Neural-network predictions for known or invented materials (not simulated directly)

Q: What does ML-r2SCAN give for Ca4 Co2 Cu8 Zn3 in P2₁/m?
A: The volumetric mass density is 5.80 g cm⁻³.

Task: estimate the ML-r2SCAN result for YLa31 in Pm-3m.
Answer: volumetric mass density 5.98 g cm⁻³

Task: estimate the ML-r2SCAN result for C4 Si1 V8 Zr8 in P3̄1m.
Answer: volumetric mass density 6.20 g cm⁻³

Q: What does ML-r2SCAN give for F8 Li2 Mo1 in P2/c?
A: The volumetric mass density is 3.44 g cm⁻³.